{"formula": "C5H5Br2N3", "sg": "Pbcn", "case": "(101) facet, from the bulk band edges", "xc": "ML-r²SCAN", "E_vac − E_VBM [eV]": 6.1}
{"formula": "Y2Lu3Ag3Au2S10", "sg": "Cmmm", "case": "(110) facet, from the bulk band edges", "xc": "ML-r2SCAN+rVV10", "E_vac − E_VBM [eV]": 5.5}
{"formula": "NaNbO3", "sg": "Pnma", "case": "(011) surface, from the bulk band edges", "xc": "ML-HSE", "E_vac − E_VBM [eV]": 7.5}
{"formula": "ScVO4", "sg": "I4_1/a", "case": "(112) facet, from the bulk band edges", "xc": "ML-HSE", "E_vac − E_VBM [eV]": 8.6}
{"formula": "SnTa2O7", "sg": "P-1", "case": "(111) surface, from the bulk band edges", "xc": "ML-r²SCAN", "E_vac − E_VBM [eV]": 7.9}
{"formula": "β-Bi2Ti4O11", "case": "(110) facet, from the bulk band edges", "xc": "ML-r²SCAN", "E_vac − E_VBM [eV]": 6.4}
{"formula": "BaMg2Se3", "sg": "Immm", "case": "(110) facet, from the bulk band edges", "xc": "ML-r2SCAN+rVV10", "E_vac − E_VBM [eV]": 4.7}
{"formula": "PbCuO2", "sg": "P-3m1", "case": "(10-11) facet, from the bulk band edges", "xc": "ML-r2SCAN+U", "E_vac − E_VBM [eV]": 4.7}